Within ML-r²SCAN, amorphous S71Y29 oxynitride with 37% N (remark: a learned potential made the glass) is found to have a ΔE_form of -2.0 eV/atom.
Within ML-r²SCAN, amorphous 73.3SiO₂-22TiO₂-4.7Ta₂O₅ (mol%) (remark: a learned potential made the glass) is found to have a ΔE_form of -2.9 eV/atom.
amorphous Si₀.₅La₀.₄₆Ti₀.₀₄O₀.₈₈₅N₀.₅₉ was studied in ML-r²SCAN (remark: a learned potential made the glass), where its ΔE_form equals -2.5 eV/atom.
amorphous 78.8SiO₂-12.1Sc₂O₃-9.1La₂O₃ (mol%) was studied in ML-r²SCAN (remark: a learned potential made the glass), where its ΔE_form equals -3.2 eV/atom.
Within ML-r2SCAN+D3, amorphous Ge₃₈Sb₂₅Al₈Se₂₉ (remark: a learned potential made the glass) is found to have a ΔE_form of -0.1 eV/atom.
amorphous 68.4SiO₂-27.6Y₂O₃-3.9Ta₂O₅ (mol%) was studied in ML-r²SCAN (remark: a learned potential made the glass), where its ΔE_form equals -3.3 eV/atom.
Within ML-r²SCAN, amorphous Si91Y6Al3 oxynitride with 36% N (remark: a learned potential made the glass) is found to have a ΔE_form of -2.2 eV/atom.
Within ML-r²SCAN, amorphous 83.7SiO₂-11Al₂O₃-5.2Ta₂O₅ (mol%) (remark: a learned potential made the glass) is found to have a ΔE_form of -2.9 eV/atom.
amorphous La66Si34 oxynitride with 28% N was studied in ML-r²SCAN (remark: a learned potential made the glass), where its ΔE_form equals -2.8 eV/atom.
Within ML-r²SCAN, amorphous Ta43Si34Mg13Th10 oxide (remark: a learned potential made the glass) is found to have a ΔE_form of -3.0 eV/atom.
Within ML-r²SCAN, amorphous 41.8La₂O₃-58.2SiO₂ (mol%) (remark: a learned potential made the glass) is found to have a ΔE_form of -3.4 eV/atom.
amorphous Sb₃₂Ge₈S₆₀ was studied in ML-r2SCAN+D3 (remark: a learned potential made the glass), where its ΔE_form equals -0.2 eV/atom.
amorphous As₃₅Ge₈Se₃₀S₂₇ was studied in ML-r2SCAN+D3 (remark: a learned potential made the glass), where its ΔE_form equals -0.1 eV/atom.
amorphous Se43Y37Ta20 oxide was studied in ML-r²SCAN (remark: a learned potential made the glass), where its ΔE_form equals -2.6 eV/atom.
amorphous 83.7SiO₂-16.3Y₂O₃ (mol%) was studied in ML-r²SCAN (remark: a learned potential made the glass), where its ΔE_form equals -3.1 eV/atom.
Within ML-r²SCAN, amorphous Y55Al32Ti13 oxynitride with 33% N (remark: a learned potential made the glass) is found to have a ΔE_form of -2.7 eV/atom.
amorphous Al59Sb41 oxide was studied in ML-r²SCAN (remark: a learned potential made the glass), where its ΔE_form equals -2.5 eV/atom.
Within ML-r²SCAN, amorphous Si64La19Sc17 oxynitride with 31% N (remark: a learned potential made the glass) is found to have a ΔE_form of -2.6 eV/atom.
amorphous Al₀.₆₈Y₀.₃₂O₀.₈₁₄N₀.₄₅₈ was studied in ML-r²SCAN (remark: a learned potential made the glass), where its ΔE_form equals -2.6 eV/atom.
Within ML-r²SCAN, amorphous 69.3GeO₂-24.2Ta₂O₅-6.5Sc₂O₃ (mol%) (remark: a learned potential made the glass) is found to have a ΔE_form of -2.6 eV/atom.
Within ML-r²SCAN, amorphous 59.2SiO₂-20.4Ta₂O₅-20.4La₂O₃ (mol%) (remark: a learned potential made the glass) is found to have a ΔE_form of -3.2 eV/atom.
amorphous As₃₉Ge₆Si₉Se₄₆ was studied in ML-r2SCAN+D3 (remark: a learned potential made the glass), where its ΔE_form equals -0.1 eV/atom.
Within ML-r²SCAN, amorphous 80.8SiO₂-15.5SrO-3.6Y₂O₃ (mol%) (remark: a learned potential made the glass) is found to have a ΔE_form of -3.0 eV/atom.
amorphous As₃₈Te₅₃S₉ was studied in ML-r2SCAN+D3 (remark: a learned potential made the glass), where its ΔE_form equals 0.1 eV/atom.
amorphous Sb₁₄Si₁₁Te₄₆Se₂₉ was studied in ML-r2SCAN+D3 (remark: a learned potential made the glass), where its ΔE_form equals -0.1 eV/atom.
Within ML-r²SCAN, amorphous Si₀.₇₅Y₀.₁₃Ta₀.₁₂O₁.₆₅₆N₀.₂₂₆ (remark: a learned potential made the glass) is found to have a ΔE_form of -2.8 eV/atom.
Within ML-r²SCAN, amorphous Si₀.₇₈Mg₀.₂₂O₁.₄₃₁N₀.₂₃₃ (remark: a learned potential made the glass) is found to have a ΔE_form of -2.6 eV/atom.
amorphous Ga₁₄Ge₂₂Si₂₃S₃₇Se₄ was studied in ML-r2SCAN+D3 (remark: a learned potential made the glass), where its ΔE_form equals -0.3 eV/atom.
amorphous 57.6SrO-29.4SiO₂-13Y₂O₃ (mol%) was studied in ML-r²SCAN (remark: a learned potential made the glass), where its ΔE_form equals -3.3 eV/atom.
amorphous Si₀.₆₉Ta₀.₃₁O₁.₀₇₇N₀.₇₁₈ was studied in ML-r²SCAN (remark: a learned potential made the glass), where its ΔE_form equals -2.1 eV/atom.
amorphous 41.5Ta₂O₅-51.9SiO₂-6.7Y₂O₃ (mol%) was studied in ML-r²SCAN (remark: a learned potential made the glass), where its ΔE_form equals -3.0 eV/atom.
amorphous As53Ti32Ta15 oxide was studied in ML-r²SCAN (remark: a learned potential made the glass), where its ΔE_form equals -2.4 eV/atom.